Values estimated by a neural network for possibly hypothetical materials

- tetragonal K3ZnH5 in I4/mcm, V_K center: ML-r²SCAN with HSE06 band edges (remark: further charges may be stable) transition level above valence band (0/-1) 1.24 eV